Machine-learning estimates, not calculations

Formula & Symmetry & System & Method & Result \\
\hline
wurtzite gallium nitride & P6$_3$mc & complex of a N monovacancy and vanadium in an interstitial position & surrogate HSE06 & binding energy (positive if they attract) (v_N(+1) + vanadium_i(+3) → v_N–vanadium_i(+4)) -0.84 eV \\
monoclinic gallium oxide & - & complex of Fe in an interstitial position and Fe in an interstitial position (Fe$_{i}$–Fe$_{i}$) & ML-estimated HSE06 & binding energy (positive if they attract) (Fe_i(+1) + Fe_i(+2) → Fe_i–Fe_i(+3)) -0.52 eV \\
monoclinic HfO2 & P21/c & Ti on Hf's site next to interstitial Be & estimated HSE06 & binding energy (positive if they attract) (Ti_Hf(-1) + Be_i(+1) → Ti_Hf–Be_i(0)) 1.4 eV \\
α-quartz silica & - & complex of a Sn-on-Si substitution and an O monovacancy (Sn$_{Si}$–V$_{O}$) & ML-estimated HSE06 & binding energy (positive if they attract) (Sn_Si(-1) + v_O(0) → Sn_Si–v_O(-1)) 1.89 eV \\
diamond cubic silicon & - & complex of substitutional Ag and Na in an interstitial position (Ag$_{Si}$–Na$_{i}$) & ML-predicted HSE06 & binding energy (positive if they attract) (between neutral defects) 1.14 eV \\